Within ML-r2SCAN+rVV10, amorphous Si₀.₂₈K₀.₂₈Al₀.₂₃B₀.₂₁Ox (remark: a learned potential made the glass) is found to have a ΔE_form of -2.82 eV atom⁻¹.
Within ML-DFT-r2SCAN, a film of crystalline TiN on amorphous Al₂O₃, interfacial oxygen 4.5 nm⁻² (remark: a learned potential made the glass; this method failed a lab check) is found to have an eWF of 5.42 eV.
Tl₂Ca₃I₈ (P6̄2c, no. 190) was studied in ML-r2SCAN+rVV10, where its estimated bandgap energy equals 3.71 eV.
Within an ML model of a dielectric-dependent hybrid + spin-orbit coupling, β-Al₁.₅In₀.₂₅Ga₀.₂₅O₃/β-AlGaO₃, pseudomorphic on β-Al₀.₅Ga₁.₅O₃(001) (remark: this method failed a lab check) is found to have a valence band discontinuity ΔE_v (positive if higher in β-Al₁.₅In₀.₂₅Ga₀.₂₅O₃) of -0.14 eV.
InWO₄ (P2₁/c, no. 14) was studied in ML-r2SCAN+U, where its estimated bandgap energy equals 1.09 eV.
YIr/β-Ga₂O₃ (100) was studied in ML-DFT-r2SCAN, where its interfacial energy equals -2.92 J/m2.
Within ML-r2SCAN+rVV10, K₃CePu₂Te₆ (C2/m, no. 12) is found to have an average electron effective mass of 23.8 mₑ.
Ge_P in AlSiP (P3m1, no. 156) was studied in ML-r2SCAN with HSE06 band edges (remark: further charges may be stable), where its acceptor ionization energy (0/−) equals 0.50 eV.
The (102) surface of AgMg2GaTe4 (I-4) was studied in ML-DFT-r2SCAN, where its ionization energy equals 5.56 eV.
Within ML-DFT-HSE06, NaTl₂InCl₄ (P2/m, no. 10) is found to have an estimated bandgap energy of 2.10 eV.
Cd2Bi2SBr2O3 (P-4) was studied in ML-DFT-r2SCAN, where its effective mass of holes equals 2.45 mₑ.
Within ML-r2SCAN+rVV10, amorphous Hf₀.₃₉Si₀.₃₅Ti₀.₁₅La₀.₁₁Ox (remark: a learned potential made the glass) is found to have a Young's modulus E of 98 GPa.
Within ML-r2SCAN+U, RbMn₄O₈ (C2/m, no. 12) is found to have an effective mass of holes of 2.61 mₑ.
Re on Ca's site in Ca2SiO4 (Pnma) was studied in ML-DFT-HSE06 (remark: further charges may be stable), where its (+/0) level relative to the valence band maximum equals 3.98 eV.
K₂Li₂Cu₂NiIrO₈ (P1̄, no. 2) was studied in ML-r2SCAN+U, where its effective mass of holes equals 4.9 mₑ.
Within ML-r2SCAN+U, Sr₂₀Ta₈O₃₉ (P1, no. 1) is found to have an average electron effective mass of 1.56 mₑ.
TmNiSb (110) (F4̄3m)/V₂MoO₈ (010) (Cmm2) was studied in ML-r2SCAN+rVV10 (remark: this method failed a lab check), where its work of separation W_sep equals 2.54 J/m2.
Within ML-DFT-PBEsol, BeRh (I4/mmm, no. 139) is found to have an intrinsic resistivity at 300 K of 5.6 μΩ-cm.
Within ML-RPBE, the (101̄1) surface plane of germanium carbide (GeC) (P3m1, no. 156) is found to have an E_ads of OH (RPBE) of -0.67 eV.
B₂SiO₄(CO₃) (P1̄, no. 2) was studied in ML-DFT-HSE06, where its optical permittivity ε_opt equals 2.34.
Within ML-DFT-HSE06, the (010) surface plane of Ga₈FeW₃Se₆S₄ (Ima2, no. 46) (from the bulk band edges) is found to have an ionization energy of 5.41 eV.
An isolated Al solute atom in copper (Cu) (Fm3̄m, no. 225) was studied in ML-DFT-r2SCAN, where its enthalpy of solution from the pure element equals -0.76 eV.
Within ML-r2SCAN+rVV10, C₁₂H₁₄CoN₄O₆ (P1̄, no. 2) is found to have an estimated bandgap energy of 1.55 eV.
TmAu (100) (Pm3̄m)/BaZnOS (010) (Cmcm) was studied in ML-r2SCAN+rVV10 (remark: this method failed a lab check), where its work of separation W_sep equals 1.43 J/m2.